## Ba2Sc2Fe4O11 (space group Cmmm), at 300 K
ML-r²SCAN+U results
median phonon scattering time for heat-carrying modes: 8.5 ps

## tetragonal AlInAs<sub>2</sub>(112) [zincblende (110)]/cubic LaAlO<sub>3</sub>(110)
ML-r²SCAN+rVV10 with HSE06 band edges results
barrier height for electrons going from LaAlO<sub>3</sub> to AlInAs<sub>2</sub>: 0.05 eV

## tetragonal EuOs<sub>2</sub>As<sub>2</sub> (space group No. 139)
ML-r²SCAN+U results
mean-field estimate of the ordering temperature: 28 K

## (001)-oriented triclinic Sr<sub>5</sub>Y<sub>3</sub>Sc<sub>2</sub>Ag<sub>5</sub>Se<sub>15</sub> surface (space group No. 2)
ML-r²SCAN+rVV10 results
isotropic surface stress f (tensile positive): 0.08 N/m

## NdNi3P2 (space group C2/m)
ML-r²SCAN results
smallest intraband plasma frequency: 2.16 eV

## CoCrSrP₂ (space group No. 119)
ML-r²SCAN results
saturation magnetisation μ_0M_s: 0.183 T

## monoclinic Ra<sub>2</sub>Bi<sub>2</sub>O<sub>5</sub> (space group No. 14), absolute temperature 300 K
ML-r²SCAN results
κ-weighted median phonon speed: 1.53 km s⁻¹

## GaLu4N3 (space group P63/mmc)
ML-r²SCAN results
visible light transmittance of a 10 nm film: 53.3 %

## rhombohedral YSbP<sub>2</sub> (space group No. 160)
ML-r²SCAN results
visible light transmittance of a 10 nm film: 25.9 %

## Im-3m Na(100) on Pbca ZnSb(100), fit 3
ML-r²SCAN+rVV10 results
shortest interatomic distance across the interface: 2.92 Å

## trigonal ScAgSeTe (space group No. 143)
ML-r²SCAN results
longitudinal piezoelectric g constant maximised over direction: 39 mV m/N

## Ti4TaRu (space group C2/m)
ML-r²SCAN results
C<sub>13</sub>: 109 GPa